Predictions of a model fitted to DFT for known or invented materials

Calculations on single-layer PtTe2 in contact with In (101) with ML-r²SCAN+rVV10 yield an energy per unit area to separate the interface into unrelaxed slabs of 0.57 J m-2.
With ML-r²SCAN+rVV10, we obtain for single-layer SnS in contact with Fe (110) an energy per unit area to separate the interface into unrelaxed slabs of 3.09 J m-2.
Calculations on monolayer PtTe2 on Cd(0001) with ML-r²SCAN+rVV10 yield an energy per unit area to separate the interface into unrelaxed slabs of 0.57 J m-2.
With ML-r²SCAN+rVV10, we obtain for single-layer phosphorene in contact with RuO2 (110) an energy per unit area to separate the interface into unrelaxed slabs of 2.14 J m-2.